crystalline Ir3MoN4 on amorphous Al2O3 with 4.5 O/nm² between them
functional: ML-r2SCAN
remark: a learned potential made the glass
rigid work of separation: 2.67 J m-2

crystalline Ti₃Ir gate electrode on a-Al₂O₃
functional: ML-r2SCAN
remark: a learned potential made the glass
rigid work of separation: 4.01 J m-2

Fe₃Ti gate electrode on a-Al₂O₃
functional: ML-r2SCAN
remark: a learned potential made the glass
rigid work of separation: 2.83 J m-2

largely disordered Lu₃Nb gate electrode on a-ZrO₂, with 4.5 interfacial O atoms per nm²
functional: ML-r2SCAN
remark: a learned potential made the glass
rigid work of separation: 4.94 J m-2

Tl₃Pt gate electrode on a-HfO₂
functional: ML-r2SCAN
remark: a learned potential made the glass
rigid work of separation: 0.33 J m-2

Zr₃Tl gate electrode on a-Al₂O₃, with 7 interfacial O atoms per nm²
functional: ML-r2SCAN
remark: a learned potential made the glass
rigid work of separation: 2.52 J m-2

CaSc gate electrode on a-HfO₂
functional: ML-r2SCAN
remark: a learned potential made the glass
rigid work of separation: 3.35 J m-2

crystalline HfWC₂ gate electrode on a-HfO₂, with 4.5 interfacial O atoms per nm²
functional: ML-r2SCAN
remark: a learned potential made the glass
rigid work of separation: 3.34 J m-2

Be3Pb on amorphous HfO2
functional: ML-r2SCAN
remark: a learned potential made the glass
rigid work of separation: 2.27 J m-2

Mg₃Cu gate electrode on a-SiO₂
functional: ML-r2SCAN
remark: a learned potential made the glass
rigid work of separation: 1.11 J m-2

ZrSn gate electrode on a-Al₂O₃
functional: ML-r2SCAN
remark: a learned potential made the glass
rigid work of separation: 1.13 J m-2

crystalline HfWN₂ gate electrode on a-SiO₂
functional: ML-r2SCAN
remark: a learned potential made the glass
rigid work of separation: 0.70 J m-2